Ho4Ti3Fe2Os3 (space group #12) was studied in ML-r2SCAN meta-GGA, where its volume equals 18.9 Å³/atom.
YRu2Al2B (space group #123) was studied in ML-r2SCAN meta-GGA, where its wavelength (dip in reflectance) equals 512 nm.
Within ML-r²SCAN+rVV10, La4Bi3Se (space group C2) is found to have an interband ε2 (0.5 eV) of 2.84.
La3Pt4Sn4 (space group #71) was studied in ML-r2SCAN meta-GGA, where its states at Fermi level with spin-orbit coupling equals 0.566 per eV per atom.
Ag3H3F7 (space group #146) was studied in ML-r²SCAN with spin–orbit coupling, where its valence spin splitting coefficient α equals 0.1667 eV Å.
Within ML-r²SCAN shifted to the HSE06 gap, Sc2AlGaAg2H2O8 (space group #11) is found to have a direct absorption at 589 nm of 0.0 per μm.
CrTa2Se2S4 (space group #160) was studied in ML-r²SCAN+rVV10, where its cohesive energy equals 5.26 eV/atom.
The neutral O vacancy in NiMoO4 (nickel(II) molybdate) (space group #13) (O-rich chemical potentials) was studied in ML-r2SCAN meta-GGA, where its unrelaxed formation energy equals 4.67 eV.